A fitted model's guesses for possibly hypothetical materials

Task: estimate the ML-r2SCAN meta-GGA result for tetragonal Ba5Nd3TaCOF26 (No. 129).
Answer: m_h 27 m0